These notes report only estimates from a machine-learned model of what the named methods would give, not calculations or measurements. Some random noise has been added.

ML-predicted r²SCAN+rVV10 relaxed work of adhesion for Pd(001) deposited over 4.0 atoms/nm² of H on rock salt-structured MgO(110) (remark: this method failed a lab check: a work of adhesion's change between two substrates): 1.94 J/m2.
Entry for an interstitial Mn atom at the interface of ZrVSi on Si(001) (remark: an idealized interface): ML-predicted r2SCAN meta-GGA bulk-to-interface transfer energy (dopant energy at the best interface site minus that in the semiconductor) = -2.1 eV.
ML-predicted r2SCAN meta-GGA predicts the segregation energy (best interface site versus semiconductor bulk, negative values favour pile-up) for the Hf/Si(110) heterointerface hosting an interstitial Zn atom (remark: an idealized interface) to be -2.3 eV.
ML-predicted r2SCAN meta-GGA interfacial segregation energy for C substituting for Si at the SiGe(110) face beneath a layer of Mo (remark: an idealized interface): -1.3 eV.
As for the PtGe2/Si(001) interface with C on the Si sublattice (remark: an idealized interface), the segregation energy (best interface site versus semiconductor bulk, negative values favour pile-up) with ML-predicted r2SCAN meta-GGA comes out at about -1.41 eV.
Within ML-predicted HSE06 hybrid DFT, the interstitial detachment energy (cost of moving the added interstitial far from the cluster, all species neutral) for vanadium at an interstitial site bound to a cluster of two Zn substituted next to a vacancy in diamond-cubic Ge comes to 2.3 eV.
According to ML-predicted HSE06 hybrid DFT, the binding energy (positive if they attract) (between neutral defects) for Ni on Ge's site next to Ru on Ge's site in zinc-blende SiGe (F-43m, an ordered alloy) equals 0.1 eV.
This section concerns rutile-structured RuO2(110) covered first with B at a dose of 3.1e14 cm^-2 and then with Pt(001) (remark: not checked against measurements), whose work of separation (relaxed separated slabs minus the joined interface, per unit area, with the impurity on its preferred side) in ML-predicted r2SCAN meta-GGA is about 1.3 J/m2.
The ML-predicted HSE06 hybrid DFT data give the binding energy (energy released when two neutral defects form a neutral pair) for the first-neighbour pair formed by La on the Mo sublattice and an adsorbed Cr atom in 1L MoS2 as 2.15 eV.
For the work of separation of a film of Cr(110) on Ti-terminated Mn5Si3-structured Ti5Si3(0001) with 3.5 atoms/nm² of P at the interface (remark: this method has passed no lab check, and failed one on pairs that react), ML-predicted r²SCAN+rVV10 yields about 2.3 J/m2.
In the case of the interface between Nb(110) and TiAl-terminated antiperovskite-structured Ti3AlN(111) containing Cl at 13.1 atoms per nm² (remark: this method has passed no lab check, and failed one on pairs that react), the relaxed adhesion energy (work per area to split the interface, minimized over which surface keeps the impurity) from ML-predicted r²SCAN+rVV10 is 2.4 J/m2.
Note that the ML-predicted HSE06 hybrid DFT binding energy (positive if they attract) (between neutral defects) for the N interstitial complexed with a Si dopant on an O site in ceria (CeO$_{2}$) is about 2.8 eV.
At the ML-predicted HSE06 hybrid DFT level, the pair dissociation energy (energy needed to split the neutral pair into isolated neutral defects) for the first-neighbour pair formed by one Al atom adsorbed on the sheet and substitutional B on the W site in 1L WSe2 is 3.8 eV.
Applied to Cr in an interstitial position next to Cu in an interstitial position (Cr_i–Cu_i) in indium(III) phosphide (InP), ML-predicted HSE06 hybrid DFT gives the binding energy of the complex (isolated defects minus complex) for neutral pair from neutral constituents as about 0.4 eV.
Note on one Sc atom in an interstitial position placed at the ScAs-on-Si(001) interface (remark: an idealized interface): best-site segregation energy (interface minus semiconductor interior) with ML-predicted r2SCAN meta-GGA is -2.1 eV.
The ML-predicted r²SCAN+rVV10 functional places the relaxed work of separation for Au(111) on O-terminated delafossite-structured PtCoO2(0001) with 0.14 ML of O between them (remark: this method has passed no lab check, and failed one on pairs that react) at about 0.8 J/m2.
As for the Ge-on-Si substitution in the interfacial region of YB12 (relaxed from COD 2310102)/Si(110) (remark: an idealized interface), the energy of segregation (dopant at the optimal interface site minus dopant in the semiconductor) with ML-predicted r2SCAN meta-GGA comes out at about 0.15 eV.
